Surrogate-model predictions

hexagonal Ho(10-10) deposited on CsCl-type TiTc(100) by surrogate r²SCAN+rVV10 → W<sub>sep</sub> 4.06 J m⁻²
Fm-3m Yb(110) on P4/mmm TaRu(110) by surrogate r²SCAN+rVV10 → W<sub>sep</sub> 2.46 J m⁻²
tetragonal HfH<sub>2</sub>(101) deposited on tetragonal Ni<sub>2</sub>B(110) by surrogate r²SCAN+rVV10 → W<sub>sep</sub> 3.46 J m⁻²
Pd(001) on a Mo-ended Mo<sub>3</sub>Si(110) substrate by surrogate r²SCAN+rVV10 (remark: this method has passed no lab check, and failed one on pairs that react) → W<sub>sep</sub> 4.7 J m⁻²
tetragonal TaRu(101) deposited on monoclinic Nb<sub>2</sub>Se(100) by surrogate r²SCAN+rVV10 → W<sub>sep</sub> 2.88 J m⁻²
P-62m Pd2Ge(11-21) on I4/mcm CuAl2(211) by surrogate r²SCAN+rVV10 → W<sub>sep</sub> 2.63 J m⁻²
bct In(001) deposited on SiO<sub>2</sub>(001) (I-42d) by surrogate r²SCAN+rVV10 (remark: this method failed a lab check: work of separation) → W<sub>sep</sub> 1.53 J m⁻²
P63mc KSnAs(10-10) on Fm-3m MgO(100) by surrogate r²SCAN+rVV10 → W<sub>sep</sub> 0.41 J m⁻²
hexagonal WC(11-20) deposited on cubic AlSb(110) by surrogate r²SCAN+rVV10 (remark: this method failed a lab check: work of separation) → W<sub>sep</sub> 2.14 J m⁻²
cubic HfB<sub>12</sub>(111) deposited on tetragonal FeGa<sub>3</sub>(111) by surrogate r²SCAN+rVV10 (remark: this method failed a lab check: work of separation) → W<sub>sep</sub> 3.04 J m⁻²
hexagonal WN(0001) deposited on cubic ZrO<sub>2</sub>(110) by surrogate r²SCAN+rVV10 (remark: this method failed a lab check: work of separation) → W<sub>sep</sub> 2.42 J m⁻²
cubic Co<sub>2</sub>MnSi(111) deposited on orthorhombic Nb<sub>5</sub>B<sub>6</sub>(010) by surrogate r²SCAN+rVV10 → W<sub>sep</sub> 5.15 J m⁻²
cubic NbO(100) deposited on cubic Ge(100) by surrogate r²SCAN+rVV10 (remark: this method failed a lab check: work of separation) → W<sub>sep</sub> 3.22 J m⁻²
Fd-3m LaPt2(111) on Pm-3m NdCd(111) by surrogate r²SCAN+rVV10 → W<sub>sep</sub> 3.18 J m⁻²
α-W(100) deposited on orthorhombic SrSn(001) by surrogate r²SCAN+rVV10 → W<sub>sep</sub> 2.33 J m⁻²
hexagonal NbSi<sub>2</sub>(0001) deposited on hexagonal Zr(0001) by surrogate r²SCAN+rVV10 → W<sub>sep</sub> 4.18 J m⁻²
orthorhombic MoGe<sub>2</sub>(101) deposited on rhombohedral Sb<sub>2</sub>TeSe<sub>2</sub>(0001) by surrogate r²SCAN+rVV10 (remark: this method failed a lab check: work of separation) → W<sub>sep</sub> 0.84 J m⁻²
cubic Co<sub>3</sub>O<sub>4</sub>(100) deposited on tetragonal Cu<sub>2</sub>CdGeSe<sub>4</sub>(001) by surrogate r²SCAN+rVV10 → W<sub>sep</sub> 1.45 J m⁻²
Fm-3m NdS(100) on F-43m GaAs(100) by surrogate r²SCAN+rVV10 (remark: this method failed a lab check: work of separation) → W<sub>sep</sub> 1.36 J m⁻²
tetragonal Sr<sub>2</sub>Nb<sub>5</sub>O<sub>9</sub>(001) deposited on tetragonal TiAl(101) by surrogate r²SCAN+rVV10 → W<sub>sep</sub> 1.8 J m⁻²
hexagonal YB<sub>2</sub>(10-11) deposited on tetragonal WSi<sub>2</sub>(001) by surrogate r²SCAN+rVV10 → W<sub>sep</sub> 2.85 J m⁻²
Fd-3m ZnGa2O4(100) on P-421m BaTe3(001) by surrogate r²SCAN+rVV10 → W<sub>sep</sub> 1.31 J m⁻²
cubic AlP(100) deposited on tetragonal Cs<sub>2</sub>HgO<sub>2</sub>(110) by surrogate r²SCAN+rVV10 → W<sub>sep</sub> 1.39 J m⁻²
tetragonal Zr<sub>2</sub>Ni(110) deposited on α-W(100) by surrogate r²SCAN+rVV10 → W<sub>sep</sub> 5.32 J m⁻²
GaSe(0001) (P6<sub>3</sub>/mmc) deposited on monoclinic MgGeO<sub>3</sub>(11-1) by surrogate r²SCAN+rVV10 → W<sub>sep</sub> 0.37 J m⁻²
cubic LaTe(100) deposited on hexagonal Mo<sub>2</sub>GaC(10-12) by surrogate r²SCAN+rVV10 → W<sub>sep</sub> 2.02 J m⁻²
hexagonal LaCu<sub>2</sub>(0001) deposited on hexagonal TaSi<sub>2</sub>(0001) by surrogate r²SCAN+rVV10 → W<sub>sep</sub> 3.52 J m⁻²
P63/mmc LiNbO2(0001) on F-43m TiNiSn(110) by surrogate r²SCAN+rVV10 → W<sub>sep</sub> 0.95 J m⁻²
Au(001) on an AlPO<sub>4</sub>(10−12) substrate by surrogate r²SCAN+rVV10 (remark: this method failed a lab check: a work of adhesion's change between two substrates) → W<sub>sep</sub> 0.39 J m⁻²
TaN(10-10) (P-62m) deposited on B1 KI(110) by surrogate r²SCAN+rVV10 (remark: this method failed a lab check: work of separation) → W<sub>sep</sub> 0.93 J m⁻²
full-Heusler Co<sub>2</sub>FeAl(110) deposited on rutile-type RuO<sub>2</sub>(100) by surrogate r²SCAN+rVV10 → W<sub>sep</sub> 3.03 J m⁻²
Pm-3m LaSn3(100) on Fd-3m ScNi2(100) by surrogate r²SCAN+rVV10 → W<sub>sep</sub> 3.26 J m⁻²